Machine-learning estimates, not calculations

Calculations on Zn on Y's site next to interstitial Co in cubic Y2O3 [Ia-3] with ML-DFT-HSE06 yield a binding energy (positive if they attract) (Zn_Y(-1) + Co_i(+1) → Zn_Y–Co_i(0)) of 1 eV. Calculations on Fᵢ diffusion in Se1 Zn1 [F-43m] (zinc-blende, singly positive) with ML-DFT-r2SCAN yield a migration barrier of 1.08 eV. With estimated DFT-HSE06, we obtain for the In-K pair (In_Si–K_Si) in diamond cubic Si a binding energy (positive if they attract) (Fermi level at the valence band's top) of 1.68 eV. Calculations on Sn on Si's site next to interstitial Fe in zinc-blende SiGe [F-43m] (an ordered alloy) with ML-predicted DFT-HSE06 yield a binding energy (positive if they attract) (Sn_Si(0) + Fe_i(+1) → Sn_Si–Fe_i(+1)) of 0.05 eV. With surrogate DFT-HSE06, we obtain for the Lu-S pair (Lu_Hf–S_O) in o-HfO₂ [Pca2₁] a binding energy (positive if they attract) (Lu_Hf(-1) + S_O(+6) → Lu_Hf–S_O(+5)) of 1.39 eV. Calculations on the Cu-Ta pair (Cu_Ga–Ta_Ga) in cubic GaAs with surrogate DFT-HSE06 (remark: shallow levels aren't counted) yield a transition level above valence band (0/-1) of 1.11 eV. With surrogate DFT-HSE06, we obtain for the Li-Nb pair (Li_Si–Nb_Si) in α-quartz SiO₂ a binding energy (positive if they attract) (Li_Si(0) + Nb_Si(+1) → Li_Si–Nb_Si(+1)) of 1.67 eV. Calculations on Mo on Sn's site next to a vacancy of O in α-SnO [P4/nmm] with ML-estimated DFT-HSE06 yield a binding energy (positive if they attract) (between neutral defects) of 0.28 eV. Calculations on Cuᵢ diffusion in C1 Si1 [F-43m] (3C, net charge 0) with surrogate DFT-HSE06 yield a migration barrier of 1.52 eV. With estimated DFT-r2SCAN, we obtain for vacancy-mediated Be diffusion on the Ge sublattice in Ge1 O2 [P4₂/mnm] (rutile, net charge -6) a migration barrier of 2.01 eV. With ML-estimated DFT-HSE06, we obtain for the Cd-N pair (Cd_In–N_O) in bixbyite In₂O₃ [Ia-3] (remark: shallow levels aren't counted) a transition level above valence band (+2/+1) of 1.86 eV. Calculations on the Be-Hf pair (Be_Ga–Hf_Ga) in wurtzite GaN with surrogate DFT-HSE06 yield a binding energy (positive if they attract) (Fermi level at mid-gap) of 0.59 eV. With ML-estimated DFT-HSE06, we obtain for the C-P pair (C_Al–P_Al) in 2H-AlN (remark: shallow levels aren't counted) a transition level above valence band (0/-1) of 4.1 eV. With ML-DFT-HSE06, we obtain for the Cl-F pair (Cl_O–F_O) in rock-salt MgO a binding energy (positive if they attract) (Cl_O(+1) + F_O(+1) → Cl_O–F_O(+2)) of -0.3 eV. With ML-estimated DFT-HSE06, we obtain for the Li-F pair (Li_Al–Fᵢ) in α-Al₂O₃ [R-3c] a binding energy (positive if they attract) (Li_Al(0) + F_i(0) → Li_Al–F_i(0)) of 1.59 eV. With surrogate DFT-HSE06, we obtain for the W-F pair (W_Ga–Fᵢ) in zinc-blende GaP [F-43m] a binding energy (positive if they attract) (W_Ga(+1) + F_i(-1) → W_Ga–F_i(0)) of 0.75 eV. Calculations on the Lu-Mg pair (Lu_In–Mg_In) in Ga1 In1 O4 Zn1 [P2/m] (alloy with ordered site occupancy) with ML-DFT-HSE06 yield a binding energy (positive if they attract) (between neutral defects) of 0.13 eV. Calculations on the Y-vacancy pair (Y_Ga–Va_Ga) in beta-Ga₂O₃ with ML-predicted DFT-HSE06 (remark: shallow levels aren't counted) yield a transition level above valence band (-2/-3) of 2.13 eV. Calculations on the Si-W pair (Si_Sn–W_Sn) in tetragonal rutile SnO₂ with ML-DFT-HSE06 yield a binding energy (positive if they attract) (between neutral defects) of 0.14 eV. Calculations on the Cu-vacancy pair (Cu_W–Va_W) in 2H-WSe₂ [P6₃/mmc] with ML-DFT-HSE06 yield a binding energy (positive if they attract) (Cu_W(-1) + v_W(-1) → Cu_W–v_W(-2)) of 1.14 eV. Calculations on the Be-Si pair (Be_Si–Si_N) in beta-Si₃N₄ [P6₃/m] with ML-DFT-HSE06 yield a binding energy (positive if they attract) (between neutral defects) of 6.13 eV. Calculations on the Ti-vacancy pair (Ti_La–Va_La) in hexagonal La₂O₃ with ML-predicted DFT-HSE06 (remark: shallow levels aren't counted) yield a transition level above valence band (-3/-4) of 4.8 eV. Calculations on the Cu-Mg pair (Cu_Sc–Mg_Sc) in C-type Sc₂O₃ with estimated DFT-HSE06 yield a binding energy (positive if they attract) (between neutral defects) of 0.83 eV. With surrogate DFT-HSE06, we obtain for the Cu-Ge pair (Cu_Hf–Ge_Hf) in Hf1 O4 Zr1 [Pc] (alloy with ordered site occupancy) a binding energy (positive if they attract) (between neutral defects) of 0.62 eV.